crystal & symmetry & case & method & result \\
\hline
VAs2O7 & P21 & at 300 K & ML-r2SCAN+U & phonon frequency below which 50% of the heat is carried 54.2 1/cm \\
Ru15Pd29V6Mg7Y7 & P4/nmm, no. 129 & - & ML-r2SCAN meta-GGA & Poisson ratio 0.322 \\